F-43m AlP(110) on Fm-3m HfO2(110); ML-r2SCAN+rVV10; shortest interatomic distance across the interface: 1.75 Å
Fm-3m KI(100) on Fddd Sc2Se3(001); ML-r2SCAN+rVV10; shortest interatomic distance across the interface: 3.04 Å
film of cubic chromium nitride (100) on rhombohedral antimony telluride (0001); ML-r2SCAN+rVV10; shortest interatomic distance across the interface: 3.00 Å
P42/mnm ZnF2(100) on I4/mcm TiSb2(101); ML-r2SCAN+rVV10; shortest interatomic distance across the interface: 1.93 Å
film of cubic potassium bromide (110) on zircon-type yttrium orthovanadate (110); ML-r2SCAN+rVV10; shortest interatomic distance across the interface: 2.62 Å
P-3m1 MgBr2(0001) on I-42d CuGaS2(101); ML-r2SCAN+rVV10; shortest interatomic distance across the interface: 3.37 Å
film of tetragonal Pd$_{4}$Se (100) on t-HfO$_{2}$ (100); ML-r2SCAN+rVV10; shortest interatomic distance across the interface: 2.14 Å
Fm-3m LuS(100) on Pnma LaYO3(110); ML-r2SCAN+rVV10; shortest interatomic distance across the interface: 2.09 Å
Pnma Nd2S3(100) on I4/m Ti4O5(100); ML-r2SCAN+rVV10; shortest interatomic distance across the interface: 2.34 Å
film of monoclinic copper germanium selenide (010) on α-Ta (100); ML-r2SCAN+rVV10; shortest interatomic distance across the interface: 2.52 Å
film of trigonal Ti$_{3}$O (0001) on monoclinic PbTi$_{3}$O$_{7}$ (001); ML-r2SCAN+rVV10; shortest interatomic distance across the interface: 1.94 Å
film of tetragonal Rb$_{2}$HgO$_{2}$ (001) on orthorhombic distrontium germanide (001); ML-r2SCAN+rVV10; shortest interatomic distance across the interface: 2.42 Å
film of cubic lithium chloride (100) on tetragonal Pd$_{4}$Se (100); ML-r2SCAN+rVV10; shortest interatomic distance across the interface: 2.44 Å
R-3m BaSiF6(10-10) on Im-3m Fe(100); ML-r2SCAN+rVV10; shortest interatomic distance across the interface: 2.20 Å
film of face-centered cubic platinum (111) on cubic aluminum phosphide (110); ML-r2SCAN+rVV10; shortest interatomic distance across the interface: 2.25 Å
film of orthorhombic KAs (001) on cubic silicon (100); ML-r2SCAN+rVV10; shortest interatomic distance across the interface: 2.46 Å
Im-3m V(100) on Pnma Sn2S3(001); ML-r2SCAN+rVV10; shortest interatomic distance across the interface: 2.28 Å
film of tetragonal Si$_{3}$Ge (210) [diamond structure (310)] on hexagonal tungsten diselenide (0001); ML-r2SCAN+rVV10; shortest interatomic distance across the interface: 3.09 Å
film of rutile-type ruthenium dioxide (110) on cubic gallium antimonide (100); ML-r2SCAN+rVV10; shortest interatomic distance across the interface: 1.86 Å
film of cubic calcium (111) on hexagonal tungsten disulfide (0001); ML-r2SCAN+rVV10; shortest interatomic distance across the interface: 2.76 Å
film of cubic strontium titanate (100) on hexagonal zinc (0001), fit 2; ML-r2SCAN+rVV10; shortest interatomic distance across the interface: 2.05 Å
P4/mmm BaNb7O9(001) on P4/nmm BaHfN2(001); ML-r2SCAN+rVV10; shortest interatomic distance across the interface: 2.27 Å
R-3m TlSbTe2(0001) on P4mm PbTiO3(100); ML-r2SCAN+rVV10; shortest interatomic distance across the interface: 2.75 Å
film of rhombohedral sodium azide (01-12) on monoclinic gallium oxide (100); ML-r2SCAN+rVV10; shortest interatomic distance across the interface: 2.18 Å
film of rhombohedral molybdenum disulfide (0001) on monoclinic Lu$_{2}$WO$_{6}$ (001); ML-r2SCAN+rVV10; shortest interatomic distance across the interface: 2.81 Å
film of tetragonal Sr$_{4}$P$_{2}$O (101) on cubic germanium telluride (111); ML-r2SCAN+rVV10; shortest interatomic distance across the interface: 2.26 Å
film of trigonal hafnium disulfide (0001) on rhombohedral gallium oxide (01-12); ML-r2SCAN+rVV10; shortest interatomic distance across the interface: 2.81 Å
film of zinc-blende silver iodide (110) on cubic calcium (111); ML-r2SCAN+rVV10; shortest interatomic distance across the interface: 2.88 Å
film of cubic cobalt disilicide (111) on rhombohedral gallium oxide (01-12); ML-r2SCAN+rVV10; shortest interatomic distance across the interface: 1.71 Å
film of cubic LuPd (100) on cubic scandium oxide (100), fit 2; ML-r2SCAN+rVV10; shortest interatomic distance across the interface: 2.11 Å
P42/mnm TaO2(100) on 4H SiC(11-20); ML-r2SCAN+rVV10; shortest interatomic distance across the interface: 1.65 Å
Fm-3m Cu(100) on F-43m CuBr(110); ML-r2SCAN+rVV10; shortest interatomic distance across the interface: 2.43 Å